Estimates for ideal, clean interfaces

- Fm-3m La(111) on Fm-3m YH2(111): ML-estimated r2SCAN+rVV10 work of separation 1.81 J/m²
- P63/mmc Cd (0001) with a Pm-3m YAg (111) overlayer: ML-estimated r2SCAN+rVV10 work of separation 1.95 J/m²